Estimates for ideal, clean interfaces

TiN (100)/LaOCl (001) interface
functional: surrogate r²SCAN+rVV10
remark: this method failed a lab check: work of separation
separation work: 0.6 J m-2

Th (100)/MoN (10-10) interface
functional: surrogate r²SCAN+rVV10
separation work: 3.4 J m-2

IrF3 (10-14)/PbSe (110) interface
functional: surrogate r²SCAN+rVV10
separation work: 1.8 J m-2

P212121 Ag2GeO3(011) on Pm-3m RbCaF3(110)
functional: surrogate r²SCAN+rVV10
separation work: 0.9 J m-2

CuAl (10-1)/Ti3AlC2 (0001) interface
functional: surrogate r²SCAN+rVV10
separation work: 3.7 J m-2

Au (110)/Ti2N (110) interface
functional: surrogate r²SCAN+rVV10
separation work: 4.1 J m-2

P21/c MoO2(100) on I4/mcm Ta5Ge3(101)
functional: surrogate r²SCAN+rVV10
separation work: 2.7 J m-2

Nb2AlC (0001)/AgI (110) interface
functional: surrogate r²SCAN+rVV10
remark: this method failed a lab check: work of separation
separation work: 1.9 J m-2

CaCl2 (110)/KBiS2 (10-14) interface
functional: surrogate r²SCAN+rVV10
separation work: 0.5 J m-2

TmIn3 (100)/V3S (100) interface
functional: surrogate r²SCAN+rVV10
separation work: 2.9 J m-2

Cmc21 Bi2SiO5(100) on P63mc ZnO(10-10)
functional: surrogate r²SCAN+rVV10
separation work: 1.3 J m-2

Be (10-10)/BaSiF6 (10-10) interface
functional: surrogate r²SCAN+rVV10
remark: this method failed a lab check: work of separation
separation work: 0.4 J m-2